| Compound | Functional | Remark | Energy of formation [eV atom⁻¹] |
|---|---|---|---|
| amorphous Al41Ta39Hf20 oxide | ML-r2SCAN+rVV10 | a learned potential made the glass | -3.23 |
| barium-antimony-selenium glass (10 at.% Ba, 17 at.% Sb and 73 at.% Se) | ML-r2SCAN+rVV10 | a learned potential made the glass | -0.29 |
| Bi27.3Te10.6O62.1 glass | ML-r2SCAN+rVV10 | a learned potential made the glass | -1.26 |
| amorphous Fe71Ba18P11 | ML-r²SCAN | a learned potential made the glass | -0.02 |